Neural-network predictions for real and hypothetical materials (not calculations)

Calculations on SrZrTi4NiN in C2/m with ML-r2SCAN meta-GGA yield a colour CIELAB (L*) of 77.2.

With ML-r2SCAN meta-GGA, we obtain for tetragonal Al5AgY in P4/mmm a reflectance (633 nm) of 57.6 %.

With ML-r2SCAN+rVV10, we obtain for ZnGeSbAs in Cc (at 300 K) a heat capacity weighted anharmonic linewidth percent of frequency of 0.73.

Calculations on orthorhombic PtLa2Ge3 in Fddd with ML-DFT (PBEsol) yield a net moment of 0.000 μB/atom.

With ML-r2SCAN shifted to the HSE06 gap, we obtain for monoclinic InNaGeO4 in C2/c an efficiency of an ideal solar cell 0.5 μm thick by direct absorption of 0.0 %.

Calculations on monoclinic V2YCaO6 in P21 with ML-r2SCAN+U yield a Curie Weiss temperature of 94 K.

With ML-r2SCAN+rVV10, we obtain for monoclinic Nb2RbGeS10 in Pc a Debye temperature of 223 K.

With ML-r2SCAN meta-GGA, we obtain for YPdC2 in P63/mmc a states at Fermi level of 0.333 per eV per atom.

With ML-r2SCAN meta-GGA, we obtain for triclinic Ni5Ga5La15Te14S21 in P-1 a Debye temperature of the mean phonon frequency of 296 K.

Calculations on a V_F center in triclinic C32H28F6Se8O4Cd in P-1 with ML-r2SCAN+rVV10 with HSE06 band edges (remark: further charges may be stable) yield a transition level below conduction band (0/-1) of 1.13 eV.

With ML-r2SCAN meta-GGA, we obtain for tetragonal Mn5Cr4Si in P4/mmm an interband ε2 (0.75 eV) of 25.5.

With ML-r2SCAN+rVV10 with HSE06 band edges, we obtain for a film of SrMg2As2(10-11) (P-3m1) on Mg3NF3(100) (Pm-3m) a conduction offset (film less substrate) of -1.23 eV.

Calculations on Th4P6N12S in P1 with ML-r2SCAN meta-GGA yield a vibrational free energy (298 K) of 58 meV/atom.

With ML-r2SCAN meta-GGA, we obtain for RhCoPt6 in P4/mmm a reflectance (633 nm) of 73.2 %.

Calculations on orthorhombic Mg3YLa4 in Pmmm with ML-r2SCAN meta-GGA yield a states at Fermi level of 1.10 per eV per atom.

With ML-r2SCAN+rVV10, we obtain for Y18Bi3Se5S10 in Fm-3m an interband ε2 (0.5 eV) of 66.